Values estimated by a neural network for materials that may not exist (not first-principles results).

With ML-r2SCAN, we obtain for Ti2NbTc3 in Cmmm a predicted band-gap energy of 0.00 eV.

Calculations on Cu with Au in solid solution (900 K) with ML-r2SCAN yield a grain-boundary segregation free energy ΔG_seg of -0.32 eV.

With ML-r2SCAN, we obtain for Ba2CdIrO6 in Fm-3m (remark: without LO-TO splitting) a highest phonon wavenumber at q = 0 (without LO–TO splitting) of 758 cm-1.

Calculations on Fe2PdO5 in P-1 with ML-r²SCAN+U (remark: without LO-TO splitting) yield a highest phonon wavenumber at q = 0 (without LO–TO splitting) of 682 cm-1.